Surrogate-model predictions

Within estimated r2SCAN+rVV10, Na (110) on a W-terminated W₂B (001) substrate (remark: this method has passed no lab check, and failed one on pairs that react) is found to have an interfacial work of separation of 1.65 J/m².
I4/mmm TiAl3(001) on Fd-3m SrPd2(100) was studied in estimated r2SCAN+rVV10, where its interfacial work of separation equals 3.49 J/m².
a β-Mo₂N (100)/orthorhombic CrB (111) junction was studied in estimated r2SCAN+rVV10, where its interfacial work of separation equals 3.85 J/m².
Within estimated r2SCAN+rVV10, Sc (0001) on an Al-terminated V₂AlC (0001) substrate (remark: this method has passed no lab check, and failed one on pairs that react) is found to have an interfacial work of separation of 3.2 J/m².
Within estimated r2SCAN+rVV10, TiN(001) on HfGeO4(001) (scheelite structure) (remark: this method failed a lab check: a work of adhesion's change between two substrates) is found to have an interfacial work of separation of 1.31 J/m².
Mg (0001) on a BeAl₂O₄ (101) substrate was studied in estimated r2SCAN+rVV10 (remark: this method failed a lab check: a work of adhesion's change between two substrates), where its interfacial work of separation equals 1.25 J/m².
a tetragonal Mo₅Si₃ (101)/perovskite GdScO₃ (110) junction was studied in estimated r2SCAN+rVV10 (remark: this method failed a lab check: work of separation), where its interfacial work of separation equals 1.97 J/m².
P4/mmm TiAlN2(110) [rock salt (100)] on Fm-3m Au(110) was studied in estimated r2SCAN+rVV10, where its interfacial work of separation equals 1.7 J/m².